Machine-learning estimates for materials that may not exist

ML-r²SCAN run on ScHfTaO6 in P42nm finished: static dielectric constant = 29.6